orthorhombic Zr2AuAl (space group Amm2, No. 38) | ML-DFT-r2SCAN | minimum unscreened plasma energy over polarizations: 3.04 eV
tetragonal SrCo2P4 (space group I4/mmm, No. 139) | ML-DFT-r2SCAN | minimum unscreened plasma energy over polarizations: 3.56 eV